Surrogate-model predictions

{"formula": "V₃B₂(201)/Zr₅Ge₃(101̄0) interface", "xc": "surrogate r2SCAN+rVV10", "work of separation [J/m²]": 4.33}
{"formula": "PtS(110)/Zn₂SnO₄(001) [spinel (100)] interface", "xc": "surrogate r2SCAN+rVV10", "work of separation [J/m²]": 1.48}
{"formula": "NiGe(001)/HgIn(011̄2) interface", "xc": "surrogate r2SCAN+rVV10", "work of separation [J/m²]": 1.7}
{"formula": "V₂C(111)/Ta₂C(011̄1) interface", "xc": "surrogate r2SCAN+rVV10", "work of separation [J/m²]": 4.48}
{"formula": "P-6m2 WC(10-11) on P21212 Pd7Se4(110)", "xc": "surrogate r2SCAN+rVV10", "work of separation [J/m²]": 3.36}
{"formula": "BaSrTi₂O₆(110) [perovskite (100)]/FeS₂(100) interface", "xc": "surrogate r2SCAN+rVV10", "work of separation [J/m²]": 0.8}
{"formula": "Hf₂N₂S(0001)/SrBiO₃(011) interface", "xc": "surrogate r2SCAN+rVV10", "work of separation [J/m²]": 1.24}
{"formula": "Zr₂Si(211)/Ni₂Ge(001) interface", "xc": "surrogate r2SCAN+rVV10", "work of separation [J/m²]": 4.05}